Estimates only: a machine-learned model predicted what each named method would give, and no value below is a calculation or measurement. Some random noise has been added.

Within ML-DFT-r2SCAN, the interface segregation energy (lowest-energy interface site minus semiconductor bulk site) for interstitial molybdenum sitting between the ZrGe film and the Si(111) surface (remark: an idealized interface) comes to -2.3 eV.
Entry for the tungsten interstitial at an interface site in the Ta/Si(110) stack (remark: an idealized interface): ML-DFT-r2SCAN segregation energy (final minus initial energy as the dopant leaves the semiconductor interior for the best interface site) = -3.6 eV.
For one bismuth atom in place of a host Si atom at the interface that Si(001) forms with ScGa₂ (remark: an idealized interface), the segregation energy (energy change on moving the dopant from inside the semiconductor to its most stable interface site) at the ML-DFT-r2SCAN level of theory is -0.7 eV.
System: interstitial titanium at the interface between VIr (relaxed from COD 2310206) and Si(001) (remark: an idealized interface); functional: ML-DFT-r2SCAN; interface segregation energy (lowest-energy interface site minus semiconductor bulk site): -2.12 eV.
